Machine-learning estimates, not calculations

Compound  Functional  Remark  Work of separation [J/m²]
Ir(001) on Mo2C(110) (ζ-Fe2N structure)  surrogate r2SCAN+rVV10  this method has passed no lab check, and failed one on pairs that react  5.4
P4/mmm MnPt(001) on Fm-3m NbN(100)  surrogate r2SCAN+rVV10  -  2.7
hexagonal Sc5Si3(10-10)/hexagonal YSi2(10-11) stack  surrogate r2SCAN+rVV10  -  2.3
tetragonal Pt2Si(112)/cubic KZnF3(110) stack  surrogate r2SCAN+rVV10  this method failed a lab check: work of separation  0.6
orthorhombic TiGe2(010)/body-centered cubic Mo(110) stack  surrogate r2SCAN+rVV10  -  3.8
orthorhombic BaZnOS(110)/matlockite-type BaHBr(001) stack  surrogate r2SCAN+rVV10  -  0.7
tetragonal NbP(001)/orthorhombic ZnAs(100) stack  surrogate r2SCAN+rVV10  this method failed a lab check: work of separation  2.7
tetragonal Ca4As2O(001)/cubic CaS(100) stack  surrogate r2SCAN+rVV10  -  0.5
tetragonal Mo5Si3(110)/face-centered cubic Pt(110) stack  surrogate r2SCAN+rVV10  -  5.1
I41/a SrMoO4(001) on I4/mmm Ca4Sb2O(001)  surrogate r2SCAN+rVV10  -  0.5
C2/m MnPS3(001) on Fm-3m Cs2PtCl6(100)  surrogate r2SCAN+rVV10  -  0.1
Cu(111)/SnO2(100)  surrogate r2SCAN+rVV10  this method failed a lab check: a work of adhesion's change between two substrates  1.3